## hexagonal Mn1 Na6 S4 in P6_3mc, #186, calculated at 300 K
ML-r2SCAN results
tunnelling percent of conductivity: 25

## monoclinic O14 Sb3 Sn3 Y2 in C2/m, #12
ML-r2SCAN results
resistivity times mean free path along worst axis: 269 ×10⁻¹⁶ Ω m²

## monoclinic Hf5 Rh5 Te8 Zr12 in C2/m, #12
ML-r2SCAN results
resistivity times mean free path: 32 ×10⁻¹⁶ Ω m²

## tetragonal Au1 Ga1 Ta4 in P4/mcc, #124
ML-r2SCAN results
interband ε2 (0.75 eV): 39

## orthorhombic Ge1 S1 Sn1 in Pca2_1, #29
ML-r2SCAN results
largest thickness coupling k2: 2.8 %

## VMnCoRu in F-43m
ML-r2SCAN results
interband ε2 (5 eV): 9

## KBaScCl6 in P-31c
ML-r²SCAN + spin-orbit coupling results
conduction spin splitting coefficient α: 0.000 eV Å

## trigonal Bi2 S3 Se2 Sr2 in P-3m1, #164
ML-r²SCAN+rVV10 shifted to the HSE06 gap results
efficiency of an ideal solar cell 0.5 μm thick by direct absorption: 19 %